ML estimates for known or invented materials.

| Crystal | Functional | Remark | Dens. [g cm⁻³] |
|---|---|---|---|
| amorphous 85.1TiO2·14.9Ta2O5 | ML-r²SCAN+rVV10 | a learned potential made the glass | 5.18 |
| Si$_{5}$Te$_{68}$Se$_{27}$ glass | ML-r²SCAN+rVV10 | a learned potential made the glass | 5.23 |
| (GeO$_{2}$)$_{0.684}$(Ta$_{2}$O$_{5}$)$_{0.316}$ glass | ML-r²SCAN+rVV10 | a learned potential made the glass | 5.69 |
| amorphous Se37Ga32In31 oxide | ML-r²SCAN+rVV10 | a learned potential made the glass | 5.25 |
| amorphous Si55Ba45 oxide | ML-r²SCAN+rVV10 | a learned potential made the glass | 4.09 |
| (Al$_{2}$O$_{3}$)$_{0.565}$(TiO$_{2}$)$_{0.242}$(SiO$_{2}$)$_{0.145}$(Ta$_{2}$O$_{5}$)$_{0.048}$ glass | ML-r²SCAN+rVV10 | a learned potential made the glass | 3.64 |
| Si$_{31}$As$_{20}$Te$_{13}$Se$_{36}$ glass | ML-r²SCAN+rVV10 | a learned potential made the glass | 3.75 |
| amorphous SiKOxNy (Si:K = 55:45, O:N = 60:40) | ML-r²SCAN+rVV10 | a learned potential made the glass | 2.71 |